Surrogate-model predictions for known or invented materials (not simulated directly).

Al5 Fe6 V1 (P2/m)
functional: ML-r2SCAN, quasi-harmonic to first order
average linear CTE at 300 K (r2SCAN): 10.7 ppm/K

Bi3 In1 O1 (Pm-3m)
functional: ML-r2SCAN+rVV10, quasi-harmonic to first order
average linear CTE at 300 K (r2SCAN): 18.8 ppm/K

Cu5 Ge3 La2 (Ibam)
functional: ML-r2SCAN, quasi-harmonic to first order
average linear CTE at 300 K (r2SCAN): 14.9 ppm/K

Ba2 Ca7 Mn9 O22 (I4/mmm)
functional: ML-r2SCAN, quasi-harmonic to first order
average linear CTE at 300 K (r2SCAN): 11.5 ppm/K

Ga1 Hf2 Ni6 Pd3 (I4/mmm)
functional: ML-r2SCAN, quasi-harmonic to first order
average linear CTE at 300 K (r2SCAN): 10.8 ppm/K

Al3 Ir2 Pt6 Y1 (I4/mmm)
functional: ML-r2SCAN, quasi-harmonic to first order
average linear CTE at 300 K (r2SCAN): 8.6 ppm/K

Li5 O7 Sc1 Sr2 Zn1 (Pbca)
functional: ML-r2SCAN, quasi-harmonic to first order
average linear CTE at 300 K (r2SCAN): 14.0 ppm/K

Pb2 Ta1 (P6222)
functional: ML-DFT-r2SCAN
average linear thermal expansion coefficient at 300 K: 13.2 ppm/K

Ag2 Nb7 S16 Ti1 (I4/mmm)
functional: ML-r2SCAN, quasi-harmonic to first order
average linear CTE at 300 K (r2SCAN): 12.6 ppm/K

Mo2 O6 Sr1 (P-31m)
functional: ML-r2SCAN, quasi-harmonic to first order
average linear CTE at 300 K (r2SCAN): 6.8 ppm/K

Mn6Ga2N (Fm-3m)
functional: ML-r2SCAN, quasi-harmonic to first order
average linear CTE at 300 K (r2SCAN): 14.0 ppm/K

B4 Ti3 (Immm)
functional: ML-DFT-r2SCAN
average linear thermal expansion coefficient at 300 K: 5.5 ppm/K

C2 Co4 N1 Sc5 Si5 (P63/mmc)
functional: ML-r2SCAN, quasi-harmonic to first order
average linear CTE at 300 K (r2SCAN): 8.2 ppm/K

MnOsCoAu (F-43m)
functional: ML-DFT-r2SCAN
average linear thermal expansion coefficient at 300 K: 11.2 ppm/K

SrAgVO4 (P21/m)
functional: ML-DFT-r2SCAN
average linear thermal expansion coefficient at 300 K: 13.7 ppm/K

Mg3 O11 Ta6 (P-3m1)
functional: ML-r2SCAN, quasi-harmonic to first order
average linear CTE at 300 K (r2SCAN): 5.2 ppm/K

Au1 Ni8 Sc3 (R3m)
functional: ML-r2SCAN, quasi-harmonic to first order
average linear CTE at 300 K (r2SCAN): 11.2 ppm/K

hexagonal tricobalt nitride
functional: ML-DFT-r2SCAN
average linear thermal expansion coefficient at 300 K: 10.6 ppm/K

Ge1 K1 La1 (P2/m)
functional: ML-DFT-r2SCAN
average linear thermal expansion coefficient at 300 K: 18.3 ppm/K

Cr2 Mn3 (R-3)
functional: ML-DFT-r2SCAN
average linear thermal expansion coefficient at 300 K: 16.1 ppm/K

Ru20Al3B6 (Fm-3m)
functional: ML-r2SCAN, quasi-harmonic to first order
average linear CTE at 300 K (r2SCAN): 8.0 ppm/K

Th3K2S2 (R-3m)
functional: ML-r2SCAN, quasi-harmonic to first order
average linear CTE at 300 K (r2SCAN): 16.8 ppm/K

Y6Mg18Sc3V4Zn (P-6m2)
functional: ML-r2SCAN, quasi-harmonic to first order
average linear CTE at 300 K (r2SCAN): 14.8 ppm/K

LiMg7GeV15O32 (Cm)
functional: ML-r2SCAN+U
average linear thermal expansion coefficient at 300 K: 6.0 ppm/K

Cs2 Mg3 S16 Sc8 (R-3c)
functional: ML-r2SCAN, quasi-harmonic to first order
average linear CTE at 300 K (r2SCAN): 11.8 ppm/K

zinc carbodiimide (R-3m)
functional: ML-DFT-r2SCAN
average linear thermal expansion coefficient at 300 K: 13.2 ppm/K

Ti2AlGeAs2 (P4/nmm)
functional: ML-DFT-r2SCAN
average linear thermal expansion coefficient at 300 K: 11.1 ppm/K

Fe1 Pt6 V1 (P4/mmm)
functional: ML-DFT-r2SCAN
average linear thermal expansion coefficient at 300 K: 9.4 ppm/K

Al1 Si2 Ti2 (Cmmm)
functional: ML-DFT-r2SCAN
average linear thermal expansion coefficient at 300 K: 9.5 ppm/K

Na2TlInS4 (P2/m)
functional: ML-r2SCAN+rVV10
average linear thermal expansion coefficient at 300 K: 20.4 ppm/K

Mg2 Pt1 Si1 (F-43m)
functional: ML-r2SCAN, quasi-harmonic to first order
average linear CTE at 300 K (r2SCAN): 18.0 ppm/K

Mg2GeTe4 (Pnma)
functional: ML-DFT-r2SCAN
average linear thermal expansion coefficient at 300 K: 14.2 ppm/K